Neural-network predictions for known or invented materials (not first-principles results).

Formula; Space group; Method; Universal anisotropy index
NaPd2Fe3; Pmc21, No. 26; ML-DFT (r2SCAN); 0.90